compound  method  remark  work of separation per unit area [J/m²]
titanium aluminide (110)/Ba₅Ta₄O₁₅(0001)  ML-r²SCAN+rVV10  this method failed a lab check  1.06
orthorhombic perovskite barium titanate (010)/SrZnF₄(001)  ML-r²SCAN+rVV10  this method failed a lab check  1.59
TiRu(100)/tungsten diselenide (0001)  ML-r²SCAN+rVV10  this method failed a lab check  1.48
Pnma GeSe(001) on I41/amd YSi2(001)  ML-r²SCAN+rVV10  this method failed a lab check  0.71